Estimated by a model fitted to DFT

ML-predicted DFT-HSE06 gives a carbon interstitial paired with lutetium substituting for hafnium in monoclinic HfO2 (space group P21/c) an association energy for Lu_Hf^{-1} + C_i^{-2} -> (Lu_Hf-C_i)^{-3} (positive means attraction) of -0.2 eV.
ML-predicted DFT-HSE06 gives Ti on Ga's site next to interstitial Mn in wurtzite GaN (space group P63mc) an association energy for Ti_Ga^{0} + Mn_i^{0} -> (Ti_Ga-Mn_i)^{0} (positive means attraction) of 0.79 eV.
ML-estimated DFT-HSE06 predicts that tantalum substituting for aluminum paired with hafnium substituting for aluminum in α-Al2O3 has an association energy for n-type limit, E_F = E_c (positive means attraction) of 1.66 eV.
estimated DFT-HSE06 predicts that the germanium self-interstitial paired with a substitutional tellurium atom in diamond-cubic Ge (space group Fd-3m) has an association energy for Te_Ge^{+2} + Ge_i^{0} -> (Te_Ge-Ge_i)^{+2} (positive means attraction) of 0.19 eV.
ML-estimated DFT-HSE06 gives niobium substituting for zirconium paired with magnesium substituting for zirconium in monoclinic ZrO2 an association energy for Mg_Zr^{+1} + Nb_Zr^{+1} -> (Mg_Zr-Nb_Zr)^{+2} (positive means attraction) of 0.03 eV.
ML-estimated DFT-HSE06 gives a vanadium interstitial paired with a substitutional arsenic atom in diamond cubic Si (space group Fd-3m) an association energy for As_Si^{+1} + vanadium_i^{+1} -> (As_Si-vanadium_i)^{+2} (positive means attraction) of -0.27 eV.
ML-predicted DFT-HSE06 predicts that a nickel interstitial paired with titanium substituting for scandium in cubic Sc2O3 has an association energy for neutral defects (positive means attraction) of 0.5 eV.
estimated DFT-HSE06 gives gallium substituting for silicon paired with fluorine substituting for silicon in 4H-SiC (space group P63mc) an association energy for n-type limit, E_F = E_c (positive means attraction) of 0 eV.
ML-predicted DFT-HSE06 gives a beryllium interstitial paired with gallium substituting for silicon in α-quartz SiO2 (space group P3221) an association energy for Ga_Si^{-1} + Be_i^{0} -> (Ga_Si-Be_i)^{-1} (positive means attraction) of 0.59 eV.
ML-predicted DFT-HSE06 gives sulfur substituting for oxygen paired with magnesium substituting for zinc in monoclinic InGaZnO4 (space group P2/m) (an ordered alloy) an association energy for Mg_Zn^{0} + S_O^{+4} -> (Mg_Zn-S_O)^{+4} (positive means attraction) of -0.14 eV.